Estimates, from a fitted model

For each compound: ML-estimated Debye characteristic temperature [kelvin]; ML-estimated linear thermal expansion coefficient [×10⁻⁶ K⁻¹]; ML-estimated enthalpy of formation from the elements [eV/atom]; ML-estimated melting temperature T_m [K]
EuMg2As4Te3, 214 13.4 -0.8 1196
tetragonal ZnKBa2O5 (No. 123), 292 20.5 -2.0 1385
SbZnZr, 316 12.1 -0.63 1616
CuTe0.9S1.1, 249 13.7 -0.15 814
Ca0.64Yb0.36Al3Pd2, 351 12.9 -0.77 1515
tetragonal EuAl7.6Ga0.4Cu4 (No. 139), 428 15.6 -0.30 1273
Bi5FeSr3, 142 18.8 -0.61 1090
NbSnIr2, 236 8.2 -0.41 2046